# Learned estimates of DFT results for known or invented materials (not calculations)

Formula	Theory	Remark	Electron barrier [eV]
half-Heusler HoAuSn(110) contacted by tetragonal Nb₅Si₃(100)	ML-r2SCAN+rVV10 with HSE06 band edges	this method failed a lab check; 4f levels left out	0.21
hexagonal CdS(10-10) contacted by fcc Pt(111)	ML-r2SCAN+rVV10 with HSE06 band edges	this method failed a lab check	0.61
zinc-blende ZnTe(110) contacted by rhombohedral Ti₂O₃(0001)	ML-r2SCAN+rVV10 with HSE06 band edges	this method failed a lab check	0.76
orthorhombic PdS₂(001) contacted by monoclinic Nb₂Se(001)	ML-r2SCAN+rVV10 with HSE06 band edges	this method failed a lab check	0.26